formula, space group, system, functional, remark, result
Ca3Al2P4, C2/c, Al self-interstitial, ML-r2SCAN with HSE06 band edges, further charges may be stable, (-/0) CTL above the VBM 1.74 eV
"BaSn0.75Ge0.25O3/KNbO3, strained to LaScO3 (001)", -, -, an ML model of a dielectric-dependent hybrid + spin-orbit coupling, this method failed a lab check, conduction band step from BaSn0.75Ge0.25O3 to KNbO3 0.55 eV
CaAu3, P-3m1, -, ML-r2SCAN, -, formation enthalpy -0.55 eV/atom
CsDy3S5, Pnma, -, ML-HSE06, 4f levels left out, predicted VBM–CBM gap 2.83 eV
"Se-Ge-As-Sb glass (28 at.% Ge, 24 at.% As and 19 at.% Sb, balance Se)", -, -, ML-r2SCAN+rVV10, a learned potential made the glass, Young's modulus of elasticity 31.3 GPa
"SrSiScON glass (21.5 at.% Sr, 20.2 at.% Si, 2.2 at.% Sc, 38.2 at.% O and 18 at.% N)", -, -, ML-r2SCAN, a learned potential made the glass, formation energy per atom -2.54 eV/atom
CuScS2(11-20) [P3m1] with an Al(111) [Fm-3m] overlayer, -, -, ML-r2SCAN+rVV10 with HSE06 band edges, this method failed a lab check, Schottky barrier to the conduction band 0.62 eV
MgCl2·4H2O, Pbcn, -, ML-r2SCAN, -, formation enthalpy -1.35 eV/atom
As5W(001) surface, C2/m, -, ML-r2SCAN, -, surface formation energy 0.32 J m⁻²
Sr3Ga8Si14Ge9, R-3m, -, ML-r2SCAN+rVV10, -, modulus of rigidity (G) 58 GPa
TbPO4(100) [I41/amd] with a TaB(010) [Cmcm] overlayer, -, -, ML-r2SCAN+rVV10 with HSE06 band edges, this method failed a lab check; 4f levels left out, Schottky barrier to the conduction band 2.83 eV
"P63/mmc Be(10-11) on Cmc21 Si2N2O(010), fit 2", -, -, ML-r2SCAN+rVV10 with HSE06 band edges, this method failed a lab check, Schottky barrier to the conduction band 3.70 eV